A fitted model's guesses for possibly hypothetical materials (not simulated directly).

Compound, Symmetry, Theory, Average linear CTE at 300 K (r2SCAN) [10⁻⁶/K]
FeSc₄Zn, C2/c, "ML-r2SCAN, quasi-harmonic to first order", 12.3
O₄Pb₂Ti, P4₂/mbc, "ML-r2SCAN, quasi-harmonic to first order", 9.1
CuSi₂V, P6₃/mmc, "ML-r2SCAN, quasi-harmonic to first order", 10.5
Ca3Hf2Zn8In5Rh4, Immm, "ML-r2SCAN, quasi-harmonic to first order", 14.5